Rough figures, taken from calculations and perturbed at random.

For the pair binding energy (isolated defects minus complex) for Ca_{Al}^{0} + Si_{Al}^{+1} -> (Ca_{Al}–Si_{Al})^{+1} of the Si_{Al}–Ca_{Al} pair in corundum (aluminium oxide), approximate HSE06 yields 0.0 eV.
The approximate r2SCAN prediction for the pair binding energy (isolated defects minus complex) for V_{Ge}^{0} + O_{i}^{0} -> (V_{Ge}–O_{i})^{0} of a vacancy of Ge next to interstitial O in diamond-cubic Ge (Fd-3m) is about 1.13 eV.
Approximate r2SCAN predicts the energy barrier for three-dimensional migration for migration of the Cu_{Ti}–V_{Ti} pair in rock salt titanium mononitride to be 2.9 eV.
The ΔE_seg (bulk Ge → interface) for substitutional C on Ge or Si sites at the Si0.5Ge0.5/Ge(001) interface (0.78×10¹⁴/cm²) (remark: the alloy is an ordered stand-in), according to approximate r2SCAN, is about -0.12 eV.
In this work, the 2D migration barrier in the (0 0 1) plane for Ti_{i} migration in hexagonal lanthanum(III) oxide (doubly positive, unpaired electrons: 2) (remark: The lowest form's or the saddle's largest moves, in the smaller cell and then in HSE06, add up to over 0.8 Å, so HSE06's value is less sure) at the approximate r2SCAN level is 1.75 eV.
The approximate r2SCAN result for the highest transition-state energy among solute hops of migration of the N_{O}–V_{O} pair in bixbyite scandium(III) oxide (singly positive) is 1.34 eV.
The approximate r²SCAN+rVV10 with HSE06 band edges value of the conduction-band edge of SnSe2 above that of GaTe for a SnSe2/GaTe heterobilayer is about -1.08 eV.
Approximate HSE06 predicts the [0 0 1] migration barrier for K_{i} migration in ordered ferroelectric hafnium zirconate (singly positive) to be about 1.72 eV.
Based on approximate HSE06, the highest transition-state energy among solute hops for migration of the Cd_{Mg}–V_{Mg} pair in rock salt magnesia (doubly negative) is estimated at about 0.9 eV.
Within the approximate r²SCAN+rVV10 with HSE06 band edges approximation, the conduction-band edge of AlOCl above that of YOBr for an AlOCl/YOBr heterobilayer takes the value 0.95 eV.
As for crystalline MoTaN2 on an amorphous HfSiO4 substrate, interfacial oxygen 7 nm⁻² (remark: a learned potential made the glass), the unrelaxed work of separation with approximate r2SCAN comes out at 3.12 J/m2.
